{"compound": "C₅H₁₂Cl₂N₄OZn", "space_group": "#2", "method": "ML-r2SCAN and r2SCAN+rVV10", "static relative permittivity": 4.14}
{"compound": "SnInF₃", "space_group": "#63", "system": "(010) facet", "method": "ML-r2SCAN+rVV10", "ionization potential (IP) [eV]": 4.85}
{"compound": "CdNa₂GeS₄", "space_group": "#31", "system": "platinum incorporated on the germanium sublattice, defect formation energy minimized over growth conditions", "method": "ML-r2SCAN with HSE06 band edges", "remark": "further charges may be stable", "formation energy ΔEf with the Fermi level at the center of the bandgap [eV]": 2.41}
{"compound": "SrZrP₂O₈", "space_group": "#2", "system": "nitrogen incorporated on the oxygen sublattice, defect formation energy minimized over growth conditions", "method": "ML-r2SCAN with HSE06 band edges", "remark": "further charges may be stable", "formation energy ΔEf with the Fermi level at the center of the bandgap [eV]": 1.57}
{"compound": "Fm-3m PbTe(100) on Fm-3m Li2S(110)", "method": "ML-r2SCAN+rVV10", "remark": "this method failed a lab check", "ideal work of separation (W_sep) [J m-2]": 0.38}
{"compound": "P3̄m1 PdS₂ (0001)/R3̄m Bi₂Se₃ (0001) contact", "method": "ML-r2SCAN+rVV10 with HSE06 band edges", "remark": "this method failed a lab check", "Schottky barrier Φn [eV]": -0.44}
{"compound": "C₈H₈OS₂", "space_group": "#2", "method": "ML-r2SCAN+rVV10", "G-modulus [GPa]": 5.6}
{"compound": "Ni4Pd3Au8", "space_group": "Cm", "system": "(10-1) surface", "method": "ML-r2SCAN+rVV10", "workfunction [eV]": 5.05}
{"compound": "Rh3Mg on amorphous ZrO2", "method": "ML-DFT-r2SCAN", "remark": "a learned potential made the glass", "unrelaxed W_sep [J m-2]": 2.54}
{"compound": "SrHfO₃/Sr₀.₅Pb₀.₅Zr₀.₂₅Sn₀.₇₅O₃ heterojunction, coherently strained to (001)-oriented KTaO₃", "method": "an ML model of a dielectric-dependent hybrid with spin–orbit coupling", "remark": "this method failed a lab check", "valence-band offset (SrHfO₃ minus Sr₀.₅Pb₀.₅Zr₀.₂₅Sn₀.₇₅O₃) [eV]": -0.98}
{"compound": "Cmcm CaAg(001) on Cmcm HfGe2(001)", "method": "ML-r2SCAN+rVV10", "remark": "this method failed a lab check", "ideal work of separation (W_sep) [J m-2]": 1.78}
{"compound": "monolayer WS2 on Sb(01-12)", "method": "ML-r2SCAN+rVV10 with HSE06 band edges", "remark": "this method failed a lab check", "Schottky barrier Φn [eV]": 0.52}